Surrogate-model predictions for possibly hypothetical materials (not first-principles results).

Formula, Space group, Functional, Result
BaO₂Sr, "R-3m, rhombohedral", ML-DFT-r2SCAN, electronic contribution to the dielectric constant from r2SCAN 3.70
BeF₁₄Mg₂Mo₄Sn₂, "P-1, triclinic", ML-DFT-r2SCAN, clamped-ion dielectric permittivity ε(∞) 3.29